# Estimates from a network trained on simulations for real and hypothetical materials

ML-r2SCAN with HSE06's shift predicts that non-crystalline silicon calcium aluminum oxynitride (Ca/(Si+Ca+Al) = 0.3, Al/(Si+Ca+Al) = 0.19, N/(N+O) = 0.48) (remark: a learned potential made the glass; this method failed a lab check) has a predicted Tauc gap energy ET of 4.91 eV.